Formula & Space group & System & Functional & Remark & Result \\
\hline
PbTiO3(100) (P4mm)/BaSnO3(100) (Pm-3m) & - & - & ML-r2SCAN+rVV10 & this method failed a lab check & work per unit area to separate the interface into two free surfaces 2.74 J m⁻² \\
amorphous Si69Ta31 oxynitride with 8% N & - & - & ML-HSE06 & a learned potential made the glass & predicted bandgap energy with band tails included 4.13 eV \\
amorphous As37Sb14Te49 & - & - & ML-r2SCAN+rVV10 & a learned potential made the glass & formation energy per atom 0.09 eV/atom \\
I4/mmm BaO2(001) on P63/mmc MoTe2(0001) & - & - & ML-r2SCAN+rVV10 & this method failed a lab check & work per unit area to separate the interface into two free surfaces 0.37 J m⁻² \\
KYPS4 & P2_1 & As substituting for S (As(S)) & an ML model of the study of a defect (r2SCAN+rVV10, against HSE06's band edges) & further charges may be stable & defect formation energy at mid-gap under the most favorable growth conditions 1.51 eV \\
ThTa26C27 & Fm-3m & - & ML-r²SCAN & - & room-temperature resistivity 35.3 μΩ·cm \\
Ba5Cu2Si7 & C2/m & - & ML-r²SCAN & - & formation energy per atom -0.46 eV/atom \\
In0.72Ge0.13Sn0.09Zn0.06O1.58 glass & - & - & ML-r²SCAN & a learned potential made the glass & static k value 15.1 \\
NiAl(110)/monolayer PtS2 & - & - & ML-r2SCAN+rVV10 with HSE06 band edges & this method failed a lab check & Ec − EF at the interface 1.22 eV \\
P63mc ZnO(0001)B on R-3m MgAl2Se4(0001) & - & - & ML-r2SCAN+rVV10 & this method failed a lab check & work per unit area to separate the interface into two free surfaces 0.57 J m⁻² \\
MgMn2Cu3Ge2S8 & P1 & interstitial Cu (Cu(i)) diffusion, ion charge: 1, path: the easiest & ML-HSE06 on a learned potential's paths & - & Em 0.23 eV \\
Ti15Mo6Al7 & P2/m & - & ML-r²SCAN & - & predicted band gap 0.00 eV \\
K2CaHfO4 & C2/c & - & ML-r2SCAN+U & - & predicted band gap 4.52 eV \\
As59Ge16S21Se4 glass & - & - & ML-HSE06 & a learned potential made the glass & predicted Eg (without band tails) 1.82 eV \\
NiCu6Sn2 & P3m1 & - & ML-r²SCAN & - & formation energy per atom 0.04 eV/atom \\
CdSe/In0.25Al0.75As, coherently strained to (110)-oriented Cd0.5Mg0.5Se & - & - & ML-HSE06+SOC & this method failed a lab check & CBO (In0.25Al0.75As relative to CdSe) 0.71 eV \\